Surrogate-model predictions for real and hypothetical materials.

- GaRhSrZn in F-43m: ML-r2SCAN lowest plasmon 12 eV
- B8Be3Sb3 in Pmm2: ML-r2SCAN states at Fermi level 0.12 per eV per atom